# Properties predicted by machine learning for known or invented materials

| crystal | space group | functional | shear modulus [GPa] |
|---|---|---|---|
| Ru1 S1 Si1 | P2_1/c | ML-r2SCAN meta-GGA | 113 |
| calcium magnesium copper phosphide (CaMgCu2P2) | P-3m1 | ML-r2SCAN meta-GGA | 51 |
| Cd1 Sb4 Te7 | P-3m1 | ML-r2SCAN meta-GGA | 15.8 |
| C18 Si17 Ta36 Tl1 | P-6m2 | ML-r2SCAN meta-GGA | 118 |
| S2 Sb5 Sc14 Te3 | P-62m | ML-r2SCAN meta-GGA | 43.2 |
| V2MnCu intermetallic | P4/mmm | ML-r2SCAN meta-GGA | 71 |
| Mn1 S5 | P4/mmm | ML-r2SCAN meta-GGA | 22.9 |
| Ga1 O8 P2 Sc1 | Pmc2_1 | ML-r2SCAN+U | 43.9 |
| strontium calcium aluminum phosphide (Sr2CaAl2P4) | C2/m | ML-r2SCAN+rVV10 | 34.0 |
| Ca3Cu2V3O12 | R-3 | ML-r2SCAN+U | 40.1 |
| Fe7InAg2 intermetallic | Fm-3m | ML-r2SCAN meta-GGA | 42.6 |
| palladium ruthenium oxide (PdRuO4) | Cmmm | ML-r2SCAN meta-GGA | 87 |
| HfZn2Ni3PtO10 | P21/c | ML-r2SCAN+U | 68 |
| Lu3Os4Si13 | Pm-3n | ML-r2SCAN meta-GGA | 91 |
| Al4 C4 Ge2 Mg3 Nb3 Sn2 | Cmmm | ML-r2SCAN meta-GGA | 72 |
| Sr2MnPd3Ge4 | P-4m2 | ML-r2SCAN meta-GGA | 32.9 |
| LiMn3CrO8 | R3m | ML-r2SCAN+U | 69 |
| As3 Rb1 Sb2 Se2 Sr6 Y2 | Fmmm | ML-r2SCAN+rVV10 | 27.5 |
| Hf2 O9 P2 | C2/m | ML-r2SCAN meta-GGA | 56 |
| Li2 O4 Si1 Sr1 | P3_121 | ML-r2SCAN meta-GGA | 60 |
| YHfSn intermetallic | P4_332 | ML-r2SCAN meta-GGA | 41.7 |
| B2 Li4 Si1 | P2/m | ML-r2SCAN meta-GGA | 36.5 |
| Sm8PdZn2 | C2/c | ML-r2SCAN meta-GGA | 18.1 |
| Cu2 K1 Mn2 Se2 Sr1 | P2_1/c | ML-r2SCAN meta-GGA | 19.0 |
| Ga1 Ge2 K4 Pd9 Rb2 | R-3m | ML-r2SCAN meta-GGA | 12.1 |
| radium sulfide (RaS2) | C2/c | ML-r2SCAN meta-GGA | 12.9 |
| calcium magnesium indium oxide (Ca3Mg3In2O2) | Ama2 | ML-r2SCAN meta-GGA | 34.1 |
| ZnInGaSe2S2 | C2 | ML-r2SCAN meta-GGA | 23.4 |
| AgSc2RhO6 | R3 | ML-r2SCAN meta-GGA | 48.6 |
| MgMnRh2 | P4/mmm | ML-r2SCAN meta-GGA | 79 |
| cadmium iodide (CdI) | P-3m1 | ML-r2SCAN+rVV10 | 6.9 |
| copper manganese oxide (Cu2Mn2O7) | C2/c | ML-r2SCAN+U | 33.9 |